crystal & symmetry & theory & remark & result \\
\hline
1L-SnSe₂ contacted by Bi (011̄2) & - & ML-r2SCAN+rVV10 & - & unrelaxed work of separation 0.41 J/m² \\
YScZn₂S₅ & No. 164 & ML-r2SCAN+rVV10 & without LO-TO splitting & highest zone-center phonon frequency 383 cm-1 \\
GaAs (001) covered by YIn₃ & - & ML-r²SCAN & - & interface energy 0.11 J/m² \\
Ga₂AsP (001) covered by VPd₃ & - & ML-r2SCAN with HSE06 band edges & this method failed a lab check & electron barrier 1.13 eV \\